Estimates, from a fitted model

Columns: ML-estimated band gap [electron volts]; ML-estimated Debye temperature θ_D [K]
calcium barium manganese sulfide (Ca₀.₄Ba₁.₆MnS₃) (P3̄m1) is 2.42 260
magnesium barium telluride (Mg₅BaTe₆) is 2.88 190
calcium gallium phosphide (CaGa₂P₂) is 1.13 390
Fe0.99Cu0.01BiClO2 is 1.83 250
lanthanum vanadium bismuth oxide (LaV₂BiO₈) (I4₁/amd) is 2.61 320
iron mercury fluoride (Fe₃Hg₂F₁₃) is 3.27 270
Zn₀.₆Ag₀.₄₂Sb₂S₂.₄ is 1.32 230
nickel carbide (Ni₀.₀₅C₀.₉₅) is 2.32 960
V₄Cu₃S₃.₂Te₄.₈ is 0.27 230
Sr₀.₉₂Ca₀.₀₈H₄Cl₂O₂ is 7.09 300
iron tungsten oxide (Fe₂W₃O₈) is 1.10 380
I4̄ MgCd₂Zn₀.₄Co₀.₆Te₄ is 1.65 180
BaClIn₃O₉Si₂ is 4.21 390
InAs₀.₄₈P₀.₅₂ is 0.88 270
Lu₈O₁₃S₈Sc₂Ti₃ is 1.49 350
O₉P₂Si₂ is 8.47 620